Machine-learning estimates, not calculations

We ran ML-predicted r2SCAN on vacancy-assisted diffusion of substitutional O on Ti sites in rocksalt titanium monocarbide [Fm3̄m, cubic] and found that its migration barrier is 5.44 eV.
We ran ML-predicted HSE06 on the Na–Co complex (Na_Al–Coᵢ) in θ-aluminium oxide [C2/m, monoclinic] (remark: shallow levels aren't counted) and found that its (2+/+) charge transition level above the VBM is 0.18 eV.
When Nb on Zn's site next to interstitial Na in InGaZnO4 [P2/m] (an ordered alloy) is calculated with surrogate HSE06, the binding energy for Nb_Zn³⁺ + Naᵢ⁺ → (Nb_Zn–Naᵢ)⁴⁺ (positive = bound) is -0.9 eV.
We ran estimated HSE06 on the Sb–Mn complex (Sb_Ge–Mnᵢ) in Ge (germanium) and found that its binding energy for E_F at the VBM (positive = bound) is -0.4 eV.
We ran ML-estimated HSE06 on As on Si's site next to In on Ge's site in zinc-blende SiGe [F-43m] (an ordered alloy) and found that its binding energy for neutral defects (positive = bound) is 1.75 eV.
When the Ga–Sn complex (Ga_C–Sn_C) in cubic C (carbon) [Fd3̄m, cubic] is calculated with surrogate HSE06, the binding energy for Ga_C⁻ + Sn_C⁰ → (Ga_C–Sn_C)⁻ (positive = bound) is -2.42 eV.
We ran estimated HSE06 on the O–Cu complex (O_Si–Cuᵢ) in hafnon (hafnium orthosilicate) (remark: shallow levels aren't counted) and found that its (2−/3−) charge transition level above the VBM is 5.28 eV.
When the S–Mn complex (S_O–Mnᵢ) in cubic indium sesquioxide is calculated with ML-predicted HSE06, the binding energy for S_O⁰ + Mnᵢ⁺ → (S_O–Mnᵢ)⁺ (positive = bound) is 0.26 eV.
When the Si–Cl complex (Si_Ti–Clᵢ) in anatase titania is calculated with ML-HSE06 (remark: shallow levels aren't counted), the (2+/+) charge transition level above the VBM is 0.62 eV.
We ran ML-HSE06 on Mg on Si's site next to interstitial Cr in 4H-SiC [P63mc] and found that its binding energy for E_F at midgap (positive = bound) is 2.27 eV.
We ran surrogate HSE06 on the P–N complex (P_O–Nᵢ) in monoclinic hafnium dioxide (remark: shallow levels aren't counted) and found that its (8+/6+) charge transition level above the VBM is 0.28 eV.
We ran estimated HSE06 on the Ga–Lu complex (Ga_O–Lu_Be) in α-beryllia and found that its binding energy for Ga_O³⁻ + Lu_Be⁰ → (Ga_O–Lu_Be)³⁻ (positive = bound) is 2.66 eV.
When Ti on Al's site next to interstitial Fe in wurtzite AlN [P63mc] is calculated with ML-HSE06 (remark: shallow levels aren't counted), the (3+/2+) charge transition level above the VBM is 0.5 eV.
We ran ML-predicted HSE06 on a tantalum atom occupying a boron lattice site adjacent to a zinc atom occupying a boron lattice site in hexagonal boron nitride and found that its binding energy for Ta_B⁺ + Zn_B⁻ → (Ta_B–Zn_B)⁰ (positive = bound) is 1.44 eV.
We ran ML-HSE06 on the I–Cr complex (I_O–Crᵢ) in monoclinic gallia (remark: shallow levels aren't counted) and found that its (4+/3+) charge transition level above the VBM is 0.93 eV.
We ran surrogate HSE06 on B on Hf's site next to C on O's site in HfZrO4 [Pc] (an ordered alloy) and found that its binding energy for neutral defects (positive = bound) is 4.43 eV.
We ran ML-estimated r2SCAN on vacancy-assisted diffusion of substitutional Ca on Zr sites in tetragonal zirconium oxide [P4₂/nmc, tetragonal] (6- charge state) and found that its migration barrier is 2.96 eV.
We ran estimated HSE06 on the C–Cu complex (C_La–Cu_La) in hexagonal lanthanum(III) oxide and found that its binding energy for neutral defects (positive = bound) is 4.23 eV.
We ran estimated HSE06 on Ag on Ga's site next to interstitial H in zinc-blende GaAs [F-43m] (remark: shallow levels aren't counted) and found that its (0/−) charge transition level above the VBM is 0.2 eV.
We ran ML-estimated r2SCAN on Nb migration by the interstitial mechanism in GaN [P63mc] (wurtzite, charge +3) and found that its migration barrier is 1.65 eV.
When C on O's site next to interstitial H in cubic Sc2O3 [Ia-3] is calculated with ML-estimated HSE06 (remark: shallow levels aren't counted), the (7+/5+) charge transition level above the VBM is 1.44 eV.
When the Al–vacancy complex (Al_Ga–Va_Sb) in GaSb (gallium antimonide) is calculated with ML-predicted HSE06, the binding energy for Al_Ga⁰ + Va_Sb⁻ → (Al_Ga–Va_Sb)⁻ (positive = bound) is 0.27 eV.
When the Cu–Na complex (Cuᵢ–Naᵢ) in quartz (silicon dioxide) [P3₂21, trigonal] is calculated with surrogate HSE06, the binding energy for Cuᵢ⁺ + Naᵢ⁺ → (Cuᵢ–Naᵢ)²⁺ (positive = bound) is -0.97 eV.
We ran ML-HSE06 on Pt migration by the interstitial mechanism in Cu2O [Pn-3m] (cuprite, charge +2) and found that its migration barrier is 1.1 eV.